Estimated by a model fitted to DFT

Q: What does estimated r2SCAN+rVV10 give for ZnAs (001) covered by Bi₂Te₂Se (0001)?
A: The work of separation is 0.3 J/m2.

Task: estimate the estimated r2SCAN+rVV10 result for ZnP₂ (001) covered by Ag (100) (remark: this method failed a lab check: work of separation).
Answer: work of separation 1.1 J/m2

Task: estimate the estimated r2SCAN+rVV10 result for Zn₂V₂O₇ (110) covered by TaRu (101) (remark: this method failed a lab check: work of separation).
Answer: work of separation 2.5 J/m2

Task: estimate the estimated r2SCAN+rVV10 result for Ce (111)/MgB-terminated MgB₂ (101̄4) (remark: this method has passed no lab check, and failed one on pairs that react).
Answer: work of separation 2.9 J/m2

Task: estimate the estimated r2SCAN+rVV10 result for PtSi (011) covered by Na (100).
Answer: work of separation 1.6 J/m2

Q: What does estimated r2SCAN+rVV10 give for R-3c Ti2O3(0001) on Fm-3m Li3Sb(111) (remark: this method failed a lab check: work of separation)?
A: The work of separation is 0.8 J/m2.

Task: estimate the estimated r2SCAN+rVV10 result for AlGaAs₂ (112) [zincblende (110)] covered by trigonal Si₃N₄ (101̄0).
Answer: work of separation 1.8 J/m2

Q: What does estimated r2SCAN+rVV10 give for Mg (0001) covered by NiSb (101̄0)?
A: The work of separation is 1.4 J/m2.